Sr dissolved in Mo at 700 K was studied in ML-r2SCAN, where its Gibbs free energy of grain boundary segregation equals -2.22 eV.
Within ML-r²SCAN+U, the (110) facet of MgCo3O4 in No. 123 is found to have an ionization energy of 4.37 eV.
Within ML-r2SCAN, the (221) surface of RhIrB2 in C2/m is found to have a specific surface energy of 1.78 J m⁻².
Within ML-r2SCAN, a dilute Co impurity in Nb is found to have a solution energy referenced to the solute's elemental chemical potential of 0.27 eV.
ZnCrIrRh in No. 225 was studied in ML-r2SCAN, where its predicted energy band gap equals 0.00 eV.
Within ML-r2SCAN, TiMoS3 in P21/m is found to have a ħω_p of 2.20 eV.
Within ML-HSE06, SrNi2O3 in Cmmm is found to have an electronic dielectric constant of 4.58.
Sr3NiMo5 in No. 148 was studied in ML-r2SCAN, where its incompressibility equals 62 GPa.
Within ML-HSE06, LiGaCu2Ge8N12 in No. 63 is found to have an electronic dielectric constant of 5.33.
LaBi22MoAs8Se24 in No. 1 was studied in ML-HSE06, where its electronic dielectric constant equals 14.4.
Within ML-r2SCAN, Nb2TlFeO8 in No. 13 is found to have an orientation-averaged linear expansion coefficient α(300 K) of 5.9 10⁻⁶/K.
Within ML-r²SCAN+rVV10 with HSE06 band edges, a Mo (110)/WO3 (001) stack is found to have an electron injection barrier of 0.07 eV.